Zn2Ni4B9Ru3W6 (Cmcm) | ML-r2SCAN+D4 | compression modulus: 297 GPa
CdMnS2 (P-4m2), (112) surface plane | ML-r2SCAN | ionization potential (IP): 6.01 eV
MoC (P-6m2) | ML-PBEsol | electrical resistivity at 300 K: 8.1 micro-ohm cm
amorphous In63Hf22Zn15 oxide | ML-r2SCAN+rVV10 (remark: a learned potential made the glass) | energy of formation ΔE_f: -2.24 eV atom⁻¹